Machine-learning estimates, not calculations

We ran ML-r2SCAN+rVV10 on tetragonal Nb5Se4(100)/B2 YAg(100) and found that its work of separation is 1.65 J/m².